Estimates from a network trained on simulations

Task: estimate the ML-DFT-r2SCAN result for largely disordered AuHf on an Al2O3 substrate (remark: a learned potential made the glass).
Answer: work per unit area to separate the interface without relaxation 3.37 J/m2

Q: What does ML-DFT-r2SCAN give for Mn3Ca on a SiO2 substrate (remark: a learned potential made the glass)?
A: The work per unit area to separate the interface without relaxation is 2.14 J/m2.

Task: estimate the ML-DFT-r2SCAN result for crystalline PdRu on a HfO2 substrate, interfacial oxygen 7 nm⁻² (remark: a learned potential made the glass).
Answer: work per unit area to separate the interface without relaxation 1.89 J/m2

Task: estimate the ML-DFT-r2SCAN result for TaRu on a HfSiO4 substrate (remark: a learned potential made the glass).
Answer: work per unit area to separate the interface without relaxation 1.89 J/m2

Q: What does ML-DFT-r2SCAN give for PdCr on amorphous HfO2 (remark: a learned potential made the glass)?
A: The work per unit area to separate the interface without relaxation is 1.94 J/m2.

Task: estimate the ML-DFT-r2SCAN result for largely disordered LuPt on amorphous Al2O3 with 7 O/nm² between them (remark: a learned potential made the glass).
Answer: work per unit area to separate the interface without relaxation 3.54 J/m2

Task: estimate the ML-DFT-r2SCAN result for SnLa on a HfO2 substrate (remark: a learned potential made the glass).
Answer: work per unit area to separate the interface without relaxation 2.44 J/m2

Task: estimate the ML-DFT-r2SCAN result for BiGa3 on amorphous Al2O3 (remark: a learned potential made the glass).
Answer: work per unit area to separate the interface without relaxation 0.48 J/m2

Task: estimate the ML-DFT-r2SCAN result for crystalline Pd3Zn on amorphous HfO2 (remark: a learned potential made the glass).
Answer: work per unit area to separate the interface without relaxation 1.11 J/m2

Q: What does ML-DFT-r2SCAN give for crystalline W3TaN4 on a HfO2 substrate, interfacial oxygen 7 nm⁻² (remark: a learned potential made the glass)?
A: The work per unit area to separate the interface without relaxation is 4.09 J/m2.

Q: What does ML-DFT-r2SCAN give for largely disordered Ti on a SiO2 substrate (remark: a learned potential made the glass)?
A: The work per unit area to separate the interface without relaxation is 3.79 J/m2.

Task: estimate the ML-DFT-r2SCAN result for Lu3Zr on an Al2O3 substrate, interfacial oxygen 4.5 nm⁻² (remark: a learned potential made the glass).
Answer: work per unit area to separate the interface without relaxation 3.69 J/m2

Q: What does ML-DFT-r2SCAN give for Ni3W on an Al2O3 substrate (remark: a learned potential made the glass)?
A: The work per unit area to separate the interface without relaxation is 1.51 J/m2.

Task: estimate the ML-DFT-r2SCAN result for ScY on a HfO2 substrate, interfacial oxygen 7 nm⁻² (remark: a learned potential made the glass).
Answer: work per unit area to separate the interface without relaxation 3.67 J/m2

Task: estimate the ML-DFT-r2SCAN result for BiMo on a SiO2 substrate (remark: a learned potential made the glass).
Answer: work per unit area to separate the interface without relaxation 0.04 J/m2

Task: estimate the ML-DFT-r2SCAN result for Tc on a HfSiO4 substrate (remark: a learned potential made the glass).
Answer: work per unit area to separate the interface without relaxation 1.58 J/m2

Q: What does ML-DFT-r2SCAN give for crystalline Ti3MoN4 on a HfO2 substrate (remark: a learned potential made the glass)?
A: The work per unit area to separate the interface without relaxation is 1.86 J/m2.

Q: What does ML-DFT-r2SCAN give for Zr3Sn on a HfO2 substrate (remark: a learned potential made the glass)?
A: The work per unit area to separate the interface without relaxation is 2.67 J/m2.

Task: estimate the ML-DFT-r2SCAN result for Ta3Mn on a ZrO2 substrate (remark: a learned potential made the glass).
Answer: work per unit area to separate the interface without relaxation 3.55 J/m2

Q: What does ML-DFT-r2SCAN give for W3Lu on amorphous ZrO2 (remark: a learned potential made the glass)?
A: The work per unit area to separate the interface without relaxation is 3.82 J/m2.

Task: estimate the ML-DFT-r2SCAN result for AgPt on a HfO2 substrate (remark: a learned potential made the glass).
Answer: work per unit area to separate the interface without relaxation 0.93 J/m2

Task: estimate the ML-DFT-r2SCAN result for Sr3Fe on a ZrO2 substrate, interfacial oxygen 2 nm⁻² (remark: a learned potential made the glass).
Answer: work per unit area to separate the interface without relaxation 3.17 J/m2

Task: estimate the ML-DFT-r2SCAN result for Ti3Sb on an Al2O3 substrate (remark: a learned potential made the glass).
Answer: work per unit area to separate the interface without relaxation 1.37 J/m2

Q: What does ML-DFT-r2SCAN give for largely disordered NiTa on a ZrO2 substrate (remark: a learned potential made the glass)?
A: The work per unit area to separate the interface without relaxation is 3.77 J/m2.

Q: What does ML-DFT-r2SCAN give for Ta3Re on a HfO2 substrate (remark: a learned potential made the glass)?
A: The work per unit area to separate the interface without relaxation is 3.41 J/m2.

Task: estimate the ML-DFT-r2SCAN result for crystalline Al3Ag on amorphous HfSiO4 (remark: a learned potential made the glass).
Answer: work per unit area to separate the interface without relaxation 1.20 J/m2

Q: What does ML-DFT-r2SCAN give for Pt3Hf on a SiO2 substrate (remark: a learned potential made the glass)?
A: The work per unit area to separate the interface without relaxation is 0.71 J/m2.

Q: What does ML-DFT-r2SCAN give for crystalline AgW on a ZrO2 substrate, interfacial oxygen 2 nm⁻² (remark: a learned potential made the glass)?
A: The work per unit area to separate the interface without relaxation is 2.41 J/m2.

Q: What does ML-DFT-r2SCAN give for crystalline Zr3ScN4 on a HfO2 substrate (remark: a learned potential made the glass)?
A: The work per unit area to separate the interface without relaxation is 2.16 J/m2.

Q: What does ML-DFT-r2SCAN give for Fe3Ti on an Al2O3 substrate (remark: a learned potential made the glass)?
A: The work per unit area to separate the interface without relaxation is 2.83 J/m2.

Q: What does ML-DFT-r2SCAN give for crystalline NbVC2 on a SiO2 substrate (remark: a learned potential made the glass)?
A: The work per unit area to separate the interface without relaxation is 0.66 J/m2.

Q: What does ML-DFT-r2SCAN give for Cd3Lu on amorphous ZrO2 (remark: a learned potential made the glass)?
A: The work per unit area to separate the interface without relaxation is 2.15 J/m2.